{"compound": "orthorhombic lanthanum scandium oxide (LaScO₃)", "space_group": "Pnma, #62", "system": "(010)-oriented surface", "method": "ML-DFT (r2SCAN)", "surface energy [J/m2]": 1.44}